Surrogate-model predictions

formula	functional	remark	work of separation [J/m²]
Cmcm Hf3AlN(001) on Pm-3m BaMoO3(110)	ML-estimated r2SCAN+rVV10	-	2.4
marcasite-type NiSb₂(010) grown on rock-salt HoS(100)	ML-estimated r2SCAN+rVV10	-	1.17
trigonal GaPO₄(0001) grown on aragonite-type NdBO₃(100)	ML-estimated r2SCAN+rVV10	-	1.96
tetragonal BaS₃(100) grown on cubic Na₂S(111)	ML-estimated r2SCAN+rVV10	-	0.33
I4/mmm WSi2(001) on I-42m Cu2HgGeS4(110)	ML-estimated r2SCAN+rVV10	this method failed a lab check: work of separation	1.67
Pm-3m Pd3Sn(110) on Pnma CaZrO3(010)	ML-estimated r2SCAN+rVV10	this method failed a lab check: work of separation	1.37
β-TeO₃(112̄0) grown on cubic Si(111)	ML-estimated r2SCAN+rVV10	-	4.51
tetragonal TaO₂(100) grown on cubic CoSi₂(111)	ML-estimated r2SCAN+rVV10	-	1.37
YVO₄(100) covered by Al(111)	ML-estimated r2SCAN+rVV10	this method failed a lab check: a work of adhesion's change between two substrates	0.86
cubic Nb₃Ge(110) grown on hexagonal NiAs(101̄0)	ML-estimated r2SCAN+rVV10	-	4.43
Pm-3m LaZn(100) on F-43m BN(110)	ML-estimated r2SCAN+rVV10	this method failed a lab check: work of separation	1.76
I41/amd Sn(100) on I-42d CuAlS2(101)	ML-estimated r2SCAN+rVV10	this method failed a lab check: work of separation	0.53
cubic PdCu₃(110) grown on kesterite Cu₂ZnSnS₄(100)	ML-estimated r2SCAN+rVV10	this method failed a lab check: work of separation	1.92
KMgF₃(110) covered by Ir(111)	ML-estimated r2SCAN+rVV10	this method failed a lab check: a work of adhesion's change between two substrates	0.53
cubic CdSe(110) grown on cubic PbS(110)	ML-estimated r2SCAN+rVV10	-	0.87
P-3m1 Ti2O(10-10) on Fd-3m CoAl2O4(111)	ML-estimated r2SCAN+rVV10	this method failed a lab check: work of separation	3.34
CsCl-type PrCd(111) grown on orthorhombic ScSi(001)	ML-estimated r2SCAN+rVV10	-	1.89
trigonal La₂O₃(0001) grown on trigonal CaCd₂As₂(0001)	ML-estimated r2SCAN+rVV10	-	0.52
zinc-blende AlSb(110) grown on antiperovskite Sr₃BiN(100)	ML-estimated r2SCAN+rVV10	-	1.2
B-ended W₂B(001) covered by CoAl(110)	ML-estimated r2SCAN+rVV10	this method has passed no lab check, and failed one on pairs that react	4.27
orthorhombic Co₂Si(100) grown on tetragonal Mn₂Au(001)	ML-estimated r2SCAN+rVV10	-	4.35
α-Pt₂Si(101) grown on monoclinic In₂Ge₂O₇(010)	ML-estimated r2SCAN+rVV10	this method failed a lab check: work of separation	1.39
Pm-3m BaSnO3(110) on Fm-3m BaTe(100)	ML-estimated r2SCAN+rVV10	-	0.79
tetragonal MnPd(110) grown on orthorhombic V₃B₄(112)	ML-estimated r2SCAN+rVV10	-	3.52